Estimated by a model fitted to DFT

When the Zn_C–H_i center in 4H-silicon carbide in No. 186 is calculated with surrogate HSE06 (remark: shallow levels aren't counted), the (+/0) charge transition level above the VBM is 0.68 eV.